Estimates from a network trained on simulations for materials that may not exist (not calculations).

## amorphous As12S88
ML-r2SCAN+rVV10 results
remark: a learned potential made the glass
ΔE$_{f}$: 0.04 eV atom⁻¹

## Si–Ge–P–O glass (23.1 at.% Si, 7.9 at.% Ge, 2 at.% P and 67 at.% O)
ML-r2SCAN+rVV10 results
remark: a learned potential made the glass
ΔE$_{f}$: -2.62 eV atom⁻¹

## FeSiB glass (atomic ratio Fe:Si:B = 54:11:35)
ML-DFT (r2SCAN) results
remark: a learned potential made the glass
ΔE$_{f}$: -0.04 eV atom⁻¹

## Nb–Ti–Hf–O glass (14.5 at.% Nb, 12.1 at.% Ti, 4.3 at.% Hf and 69.1 at.% O)
ML-r2SCAN+rVV10 results
remark: a learned potential made the glass
ΔE$_{f}$: -3.13 eV atom⁻¹

## Al–Na–O glass (34.2 at.% Al, 9.6 at.% Na and 56.1 at.% O)
ML-r2SCAN+rVV10 results
remark: a learned potential made the glass
ΔE$_{f}$: -3.06 eV atom⁻¹

## amorphous Sb6S94
ML-r2SCAN+rVV10 results
remark: a learned potential made the glass
ΔE$_{f}$: 0.05 eV atom⁻¹

## In–Si–O glass (26.8 at.% In, 11 at.% Si and 62.2 at.% O)
ML-r2SCAN+rVV10 results
remark: a learned potential made the glass
ΔE$_{f}$: -2.16 eV atom⁻¹

## amorphous Ti55Al30Nb15 oxide
ML-r2SCAN+rVV10 results
remark: a learned potential made the glass
ΔE$_{f}$: -3.19 eV atom⁻¹

## Ba–Hf–La–Si–O glass (26.2 at.% Ba, 6 at.% Hf, 5.6 at.% La, 5.2 at.% Si and 57 at.% O)
ML-r2SCAN+rVV10 results
remark: a learned potential made the glass
ΔE$_{f}$: -3.29 eV atom⁻¹

## amorphous Mo89P11 oxide
ML-r2SCAN+rVV10 results
remark: a learned potential made the glass
ΔE$_{f}$: -2.24 eV atom⁻¹

## amorphous La37Al34Zr29 oxide
ML-r2SCAN+rVV10 results
remark: a learned potential made the glass
ΔE$_{f}$: -3.57 eV atom⁻¹

## CoTaCu glass (atomic ratio Co:Ta:Cu = 68:18:14)
ML-DFT (r2SCAN) results
remark: a learned potential made the glass
ΔE$_{f}$: 0.10 eV atom⁻¹

## amorphous Si53Ir47
ML-DFT (r2SCAN) results
remark: a learned potential made the glass
ΔE$_{f}$: -0.43 eV atom⁻¹

## amorphous Ni51Ta25Zr12P12
ML-DFT (r2SCAN) results
remark: a learned potential made the glass
ΔE$_{f}$: -0.39 eV atom⁻¹

## amorphous C61Si39 at 2.896 g/cm³
ML-r2SCAN+rVV10 results
remark: a learned potential made the glass
ΔE$_{f}$: 0.36 eV atom⁻¹

## TaSiS glass (atomic ratio Ta:Si:S = 37:28:35)
ML-r2SCAN+rVV10 results
remark: a learned potential made the glass
ΔE$_{f}$: -0.56 eV atom⁻¹